orthorhombic AgFeF$_3$ in Cmcm, (011)-oriented surface, from the bulk band edges; ML-DFT-HSE06; valence band maximum below the vacuum level 6.18 eV